Estimates, from a fitted model

# ML-estimated band gap [eV]; ML-estimated bulk modulus [GPa]; ML-estimated Debye characteristic temperature [kelvin]; ML-estimated thermal conductivity [W/(m K)]
Gd2Br2C, 0.46 35.8 210 2.82
ScPS4 (scandium thiophosphate), 2.5 27.6 280 3.30
Zn0.55S0.34Ga0.66P0.45, 2.0 69 330 4.39
EuLu2ClO4 (P4/mmm), 2.7 97 300 3.63
HgYb(TeS3)2, 1.5 31.6 180 0.84
K1.8Na0.2SnAu2S4, 2.7 17.9 150 0.72
WS1.98Se0.02, 2.1 58 250 99
CePr12Ti3Se12O14, 0.53 82 280 1.39